Estimates from a network trained on simulations for real and hypothetical materials (not first-principles results)

| Crystal | Symmetry | Functional | Remark | Result |
|---|---|---|---|---|
| orthorhombic K$_2$PtS$_2$(011) with a NaCl-type lithium hydride (100) overlayer | - | ML-r2SCAN+rVV10 | this method failed a lab check | W$_{sep}$ 0.33 J m⁻² |
| BaV10O15 | Cmce | ML-r2SCAN+U | - | static ε$_r$ 19.9 |